Machine-learning estimates, not calculations

compound  functional  remark  work of separation [J/m²]
K3Sb(0001) covered by InF3(0001)  ML-estimated r²SCAN+rVV10  -  1.27
Ti6Ge5(010) covered by ThTe(110)  ML-estimated r²SCAN+rVV10  -  2.17
film of Au(001) on WSi-terminated W5Si3(110)  ML-estimated r²SCAN+rVV10  this method has passed no lab check, and failed one on pairs that react  3.41
film of Ca(001) on MgWO4(010)  ML-estimated r²SCAN+rVV10  this method failed a lab check: a work of adhesion's change between two substrates  1.41
MoC(11-20) covered by VNi3(112)  ML-estimated r²SCAN+rVV10  -  4.93
MgAl2C2(0001) covered by Hf(0001)  ML-estimated r²SCAN+rVV10  this method failed a lab check: work of separation  2.34
TaSb2(20-1) covered by Bi2Ir2O7(100)  ML-estimated r²SCAN+rVV10  -  1.39
FeP2(010) covered by DyH2(111)  ML-estimated r²SCAN+rVV10  this method failed a lab check: work of separation  2.03
Nb3Pt(110) covered by TbMg(100)  ML-estimated r²SCAN+rVV10  -  3.59
Co2AlSi2(0001) covered by Lu(0001)  ML-estimated r²SCAN+rVV10  -  3.73
BiInO3(010) covered by RuSb2(010)  ML-estimated r²SCAN+rVV10  -  1.12
F-43m ScNiSb(110) on P-4m2 Si3Ge(112) [diamond structure (110)]  ML-estimated r²SCAN+rVV10  -  2.14